| Compound | Space group | Functional | Remark | Result |
|---|---|---|---|---|
| Ti5Pt2N4(001) surface | #99 | ML-r2SCAN meta-GGA | - | surface energy 1.3 J/m² |
| amorphous Fe63Si25O12 at 2.133 g/cm³ | - | ML-r2SCAN+rVV10 | a learned potential made the glass | Young's modulus 154 GPa |